Estimates for ideal, clean interfaces

TiN(001)/delafossite-type PtCoO2(11−20) by ML-predicted r2SCAN+rVV10 (remark: this method has passed no lab check, and failed one on pairs that react) => work of separation 2.21 J/m²
hexagonal Zr(10-10)/M-GdNbO4(010) by ML-predicted r2SCAN+rVV10 (remark: this method failed a lab check: work of separation) => work of separation 2.13 J/m²
trigonal SrMg2N2(0001)/monoclinic BeP2(11-1) by ML-predicted r2SCAN+rVV10 => work of separation 1.34 J/m²
β-DyH2(110)/hexagonal AlN(11-20) by ML-predicted r2SCAN+rVV10 (remark: this method failed a lab check: work of separation) => work of separation 1.54 J/m²